# Surrogate-model predictions for known or invented materials (not first-principles results)

ML-r²SCAN+rVV10 gives the (20-1) monoclinic Al₂Ag₂Te₃O surface (C2) a surface energy of 0.46 J/m2.

ML-r²SCAN+rVV10 with HSE06 band edges predicts that Li in an interstitial position in trigonal Mg₂BaAs₂ (P-3m1) (in the growth limit that most favours this defect) (remark: further charges may be stable) has a ΔHf (EF = E_VBM + Eg/2) of -0.10 eV.

ML-r²SCAN+rVV10 with HSE06 band edges predicts that 1L GaSe on a TiN(100) electrode (remark: this method failed a lab check) has a Schottky barrier to the conduction band of 0.26 eV.

ML-r²SCAN+rVV10 with HSE06 band edges gives a S vacancy defect in triclinic LaPSe₃S (P-1) (remark: further charges may be stable) a (1+/0) charge transition level above the VBM of 0.59 eV.

ML-HSE06 predicts that orthorhombic TaKCs₂Se₄ (Fddd) has an estimated energy gap of 3.18 eV.

ML-r²SCAN+U predicts that triclinic V₇Ti₈O₂₄ (P1) has a formation energy from the elements of -2.94 eV atom⁻¹.

ML-r²SCAN, quasi-harmonic to first order predicts that trigonal Rh₂Ir₇ (P-31m) has an αV/3 at room temperature (r2SCAN) of 6.7 ppm/°C.

ML-r²SCANh gives monoclinic Al₈Mg₃Ba₉As₁₆ (C2/c) a total (electronic + ionic) dielectric constant of 17.4.

ML-r²SCAN+rVV10 gives Rh(001)/ζ-Fe2N-structured W₂C(111) (remark: this method failed a lab check) an ideal work of separation of 4.74 J/m2.

ML-r²SCAN with hybrid band edges predicts that amorphous Sm0.7In0.3O1.5 on GaN (remark: a learned potential made the glass; this method failed a lab check; 4f levels left out) has a CBO (Sm₀.₇In₀.₃O₁.₅ − GaN) of 0.06 eV.

ML-r²SCAN+rVV10 with HSE06 band edges predicts that the cubic Ar(100)/rhombohedral Al₂O₃(0001) heterojunction, coincidence cell 2 has a VBO (Ar − Al₂O₃) of -4.04 eV.

ML-r²SCAN+rVV10 gives amorphous Si82Co18 oxynitride with 79% N (remark: a learned potential made the glass) an elastic modulus (E) of 206 GPa.

ML-r²SCAN+rVV10 gives a-Si-Y-Zr-O (cation ratio Si:Y:Zr = 56:31:13) (remark: a learned potential made the glass) an elastic modulus (E) of 89 GPa.

ML-r²SCAN+rVV10 predicts that bilayer CrSe2 (remark: this method failed a lab check) has a W_sep of 0.441 J/m2.

ML-r²SCAN+rVV10 with HSE06 band edges predicts that 1L WSe₂ on an AuIn₂(111) electrode (remark: this method failed a lab check) has a Schottky barrier to the conduction band of 0.74 eV.

ML-HSE06 predicts that tetragonal BeCd₄Te₅ (I-4) has a high-frequency dielectric constant of 7.14.

ML-r²SCAN+rVV10 with HSE06 band edges predicts that a native Sr interstitial in cubic strontium monosulfide (Fm-3m) (in the growth limit that most favours this defect) (remark: further charges may be stable) has a ΔHf (EF = E_VBM + Eg/2) of 2.07 eV.

ML-HSE06 predicts that tetragonal WCa₂TeO₈ (I-4) has a high-frequency dielectric constant of 3.44.

ML-r2SCAN predicts that zirconium-nickel-copper metallic glass (52 at.% Zr, 43 at.% Ni and 5 at.% Cu) (remark: a learned potential made the glass; the modulus is about 15% above a fully relaxed glass's) has an elastic modulus (E) of 82 GPa.

an ML model of a dielectric-dependent hybrid + SOC predicts that β-Al1.25Ga0.75O3/β-Al0.75In0.25GaO3 on β-Ga2O3(−201) (remark: this method failed a lab check) has a CBO (β-Al₀.₇₅In₀.₂₅GaO₃ − β-Al₁.₂₅Ga₀.₇₅O₃) of -0.50 eV.

ML-r²SCAN+rVV10 gives the (11-22) hexagonal Sc₅Sr surface (P6/mmm) an E_vac − EF of 3.09 eV.

ML-r2SCAN gives hexagonal PdCa₃La (P6₃/mmc) a shear modulus of 12.1 GPa.

ML-HSE06 gives orthorhombic CrSb₃O₉ (Cmcm) a high-frequency dielectric constant of 3.98.

ML-r²SCAN+U gives monoclinic Co₂LiO₄ (P2/m) (remark: without LO-TO splitting) a maximum zone-center phonon frequency (no LO-TO splitting) of 636 cm-1.